Values estimated by a neural network for real and hypothetical materials

Formula	Space group	Theory	Lowest plasmon energy [eV]
TaPdN	Cmcm, orthorhombic	ML-r2SCAN meta-GGA	14.2